Estimated by a model fitted to DFT

A La atom occupying a B lattice site next to a C atom occupying a B lattice site in h-BN (#194) was studied in ML-predicted HSE06 (remark: shallow levels aren't counted), where its (2+/+) double donor level above the valence band equals 0.41 eV.
An interstitial C atom next to a Sr atom occupying an Al lattice site in α-Al2O3 was studied in ML-HSE06 (remark: shallow levels aren't counted), where its (3+/+) transition level above the valence band equals 2.79 eV.
Within ML-predicted HSE06, Ga on Ge's site next to interstitial C in diamond-cubic Ge (Fd-3m) (remark: shallow levels aren't counted) is found to have a (+/0) donor level above the valence band of 0.1 eV.
A Ga vacancy defect next to an Y atom occupying a Ga lattice site in cubic GaAs was studied in ML-HSE06 (remark: shallow levels aren't counted), where its (2−/3−) triple acceptor level above the valence band equals 0.72 eV.
Within ML-predicted HSE06, an Y atom occupying a Zr lattice site next to an In atom occupying a Zr lattice site in monoclinic ZrO2 (remark: shallow levels aren't counted) is found to have a (0/2−) transition level above the valence band of 1.17 eV.
Within estimated HSE06, Nb on Si's site next to Si on N's site in β-Si3N4 (P63/m) (remark: shallow levels aren't counted) is found to have a (4+/3+) transition level above the valence band of 0.38 eV.
Interstitial F next to interstitial N in C (Fd-3m) was studied in ML-estimated HSE06 (remark: shallow levels aren't counted), where its (0/−) acceptor level above the valence band equals 3.03 eV.
An interstitial K atom next to a Ca atom occupying an In lattice site in cubic In2O3 was studied in ML-predicted HSE06 (remark: shallow levels aren't counted), where its (+/0) donor level above the valence band equals 0.35 eV.
C on Si's site next to Pd on C's site in 3C-SiC (F-43m) was studied in ML-predicted HSE06 (remark: shallow levels aren't counted), where its (0/−) acceptor level above the valence band equals 1.7 eV.
A Ta atom occupying a Zr lattice site next to a S atom occupying an O lattice site in ordered Hf0.5Zr0.5O2 (#7) (ordered alloy) was studied in ML-estimated HSE06 (remark: shallow levels aren't counted), where its (5+/3+) transition level above the valence band equals 1.4 eV.
An O interstitial next to a Mn atom occupying a Hf lattice site in m-HfO2 was studied in ML-HSE06 (remark: shallow levels aren't counted), where its (+/0) donor level above the valence band equals 1.13 eV.
Interstitial C next to interstitial vanadium (V, which isn't a vacancy) in diamond cubic Si (Fd-3m) was studied in ML-estimated HSE06 (remark: shallow levels aren't counted), where its (+/0) donor level above the valence band equals 0.77 eV.
Within ML-estimated HSE06, a Nb atom occupying an Al lattice site next to an As atom occupying a N lattice site in 2H-AlN (remark: shallow levels aren't counted) is found to have a (0/−) acceptor level above the valence band of 5.12 eV.
Within surrogate HSE06, a Li atom occupying a Ga lattice site next to an As atom occupying an O lattice site in beta-Ga2O3 (remark: shallow levels aren't counted) is found to have a (2−/3−) triple acceptor level above the valence band of 3.88 eV.
An O vacancy defect next to a Zn atom occupying an Y lattice site in cubic Y2O3 was studied in ML-HSE06 (remark: shallow levels aren't counted), where its (2−/3−) triple acceptor level above the valence band equals 5.41 eV.
Within surrogate HSE06, a Si atom occupying a Se lattice site next to a Br atom occupying a Se lattice site in sphalerite ZnSe (remark: shallow levels aren't counted) is found to have a (+/0) donor level above the valence band of 0.82 eV.